Neural-network predictions for materials that may not exist:

tetragonal Ca$_{4}$Zn$_{9}$In$_{2}$Ag$_{5}$ (I-4) | ML-DFT-r2SCAN | cohesive energy 2.25 eV/atom
Mo2Au3Cu4 (C2/m) | ML-DFT-r2SCAN | cohesive energy 4.05 eV/atom
tetragonal Zr$_{2}$ZnBa$_{3}$ (P-4m2) | ML-DFT-r2SCAN | cohesive energy 3.00 eV/atom
monoclinic La$_{3}$Re$_{2}$Mo$_{4}$Ir$_{3}$Pt$_{3}$ (P2$_{1}$/m) | ML-DFT-r2SCAN | cohesive energy 6.45 eV/atom
monoclinic BaY$_{2}$S$_{4}$ (C2/c) | ML-r²SCAN+rVV10 | cohesive energy 5.81 eV/atom
Na2ZnTe2Xe (F-43m) | ML-r²SCAN+rVV10 | cohesive energy 2.54 eV/atom
orthorhombic Rb$_{3}$MoN$_{3}$ (Cmcm) | ML-DFT-r2SCAN | cohesive energy 3.64 eV/atom
monoclinic Mg$_{2}$P$_{2}$O$_{7}$ (C2/m) | ML-DFT-r2SCAN | cohesive energy 5.44 eV/atom
orthorhombic Ba(HF$_{2}$)$_{2}$ (Fddd) | ML-DFT-r2SCAN | cohesive energy 4.25 eV/atom
hexagonal La$_{5}$ZnSi$_{3}$ (P6$_{3}$/mcm) | ML-DFT-r2SCAN | cohesive energy 4.47 eV/atom
tetragonal Re$_{2}$TcIn$_{7}$ (I-4m2) | ML-DFT-r2SCAN | cohesive energy 3.60 eV/atom
BaPd4P3 (P4/mmm) | ML-DFT-r2SCAN | cohesive energy 4.24 eV/atom
tetragonal MgNbSn$_{2}$AuO$_{8}$ (P4mm) | ML-DFT-r2SCAN | cohesive energy 5.11 eV/atom
tetragonal SrCuBi (I4/m) | ML-DFT-r2SCAN | cohesive energy 3.22 eV/atom
tetragonal CsRbI$_{2}$ (P4/mmm) | ML-r²SCAN+rVV10 | cohesive energy 2.88 eV/atom
rhombohedral Mg$_{8}$HfGe$_{7}$F$_{48}$ (R-3) | ML-DFT-r2SCAN | cohesive energy 4.60 eV/atom
monoclinic MgZn$_{2}$O$_{3}$ (Cc) | ML-DFT-r2SCAN | cohesive energy 4.23 eV/atom
rhombohedral NaPa$_{3}$O$_{8}$ (R-3m) | ML-r²SCAN+rVV10 | cohesive energy 7.40 eV/atom
orthorhombic K$_{3}$Mo$_{2}$SCl$_{7}$F$_{14}$ (Cmce) | ML-DFT-r2SCAN | cohesive energy 3.62 eV/atom
monoclinic Cr$_{24}$Se$_{25}$ (C2) | ML-DFT-r2SCAN | cohesive energy 3.66 eV/atom
Rh5CuZn4 (P4/mmm) | ML-DFT-r2SCAN | cohesive energy 3.98 eV/atom
tetragonal K$_{15}$RbTa$_{14}$Te$_{3}$Se$_{4}$ (P4/mmm) | ML-DFT-r2SCAN | cohesive energy 4.14 eV/atom
tetragonal Pt$_{4}$Ag$_{5}$ (I4/mmm) | ML-DFT-r2SCAN | cohesive energy 4.13 eV/atom
trigonal Hf$_{21}$Sn$_{2}$PbO$_{48}$ (P-3m1) | ML-DFT-r2SCAN | cohesive energy 7.36 eV/atom
tetragonal BaMg$_{2}$AgSn (I4mm) | ML-DFT-r2SCAN | cohesive energy 2.70 eV/atom
orthorhombic La$_{3}$Pt (Cmcm) | ML-DFT-r2SCAN | cohesive energy 5.01 eV/atom
Mg8Ga8MoSn7N24 (P1) | ML-DFT-r2SCAN | cohesive energy 4.21 eV/atom
rhombohedral RbInGa$_{2}$Cl$_{8}$ (R-3) | ML-r²SCAN+rVV10 | cohesive energy 3.22 eV/atom
C40H28N2NiO6 (P-1) | ML-r²SCAN+rVV10 | cohesive energy 5.41 eV/atom
CaCrCoP2 (I-4m2) | ML-DFT-r2SCAN | cohesive energy 4.20 eV/atom
orthorhombic PtAu$_{2}$O$_{5}$ (Cmmm) | ML-DFT-r2SCAN | cohesive energy 3.51 eV/atom
tetragonal InTa$_{3}$Br$_{4}$ (P4/mmm) | ML-DFT-r2SCAN | cohesive energy 4.62 eV/atom